Estimated by a model fitted to DFT

Q: What does ML-estimated r²SCAN+rVV10 give for PtAl (100) deposited on Zr$_{2}$InN (0001)?
A: The work of separation W$_{sep}$ is 3.9 J m-2.

Q: What does ML-estimated r²SCAN+rVV10 give for Mo(110) on LaOBr(001) (matlockite structure) (remark: this method failed a lab check: a work of adhesion's change between two substrates)?
A: The work of separation W$_{sep}$ is 0.6 J m-2.